Machine-learning estimates for materials that may not exist:

With ML-r²SCAN with hybrid band edges, we obtain for an a-Sn₀.₈Ti₀.₂O₁.₂ gate dielectric on Si (remark: a learned potential made the glass; this method failed a lab check) a conduction-band offset ΔEc (barrier for electrons) of 0.12 eV.
With ML-r²SCAN with hybrid band edges, we obtain for amorphous CaS on monolayer MoS2 (remark: a learned potential made the glass; this method failed a lab check) a conduction-band offset ΔEc (barrier for electrons) of 2.37 eV.
Calculations on an a-Sr₀.₆Si₀.₄O₁.₄ gate dielectric on Si with ML-r²SCAN with hybrid band edges (remark: a learned potential made the glass; this method failed a lab check) yield a conduction-band offset ΔEc (barrier for electrons) of 1.83 eV.
Calculations on an a-Zr₀.₆Al₀.₄O₁.₈ gate dielectric on ML MoTe₂ with ML-r²SCAN with hybrid band edges (remark: a learned potential made the glass; this method failed a lab check) yield a conduction-band offset ΔEc (barrier for electrons) of 1.47 eV.
With ML-r²SCAN with hybrid band edges, we obtain for an a-Sc₀.₆Nd₀.₄O₁.₅ gate dielectric on InP (remark: a learned potential made the glass; this method failed a lab check; 4f levels left out) a conduction-band offset ΔEc (barrier for electrons) of 2.52 eV.
With ML-r²SCAN with hybrid band edges, we obtain for amorphous In0.9Sr0.1O1.45 on GaN (remark: a learned potential made the glass; this method failed a lab check) a conduction-band offset ΔEc (barrier for electrons) of -1.46 eV.
With ML-r²SCAN with hybrid band edges, we obtain for an a-Al₂La₂O₅ gate dielectric on 4H-SiC (remark: a learned potential made the glass; this method failed a lab check) a conduction-band offset ΔEc (barrier for electrons) of 0.72 eV.
Calculations on an a-B₀.₇Hf₀.₃O₁.₆₅ gate dielectric on ML WS₂ with ML-r²SCAN with hybrid band edges (remark: a learned potential made the glass; this method failed a lab check) yield a conduction-band offset ΔEc (barrier for electrons) of 2.43 eV.